Surrogate-model predictions

{"formula": "HfO2", "sg": "P21/c", "case": "migration of interstitial Co, monoclinic, charge +1", "xc": "ML-estimated r2SCAN", "migration barrier [eV]": 2.95}
{"formula": "ZrO2", "sg": "P42/nmc", "case": "S interstitial [-2], tetragonal", "xc": "surrogate r2SCAN", "diffusion barrier [eV]": 1.19}
{"formula": "3C-SiC", "case": "Al on Si's site next to Mg on Si's site", "xc": "ML-HSE06", "stabilization energy of the pair in Al_Si(0) + Mg_Si(0) → Al_Si–Mg_Si(0) [eV]": 0.33}
{"formula": "alpha-Al2O3", "case": "Li_Al-H_i complex", "xc": "ML-HSE06", "remark": "shallow levels aren't counted", "location of ε(+2/+1) above the valence band edge [eV]": 0.3}
{"formula": "beta-Ga2O3", "case": "Si_Ga-Ta_Ga pair", "xc": "surrogate HSE06", "binding energy (positive if they attract) (Si_Ga(+1) + Ta_Ga(+1) → Si_Ga–Ta_Ga(+2)) [eV]": -0.28}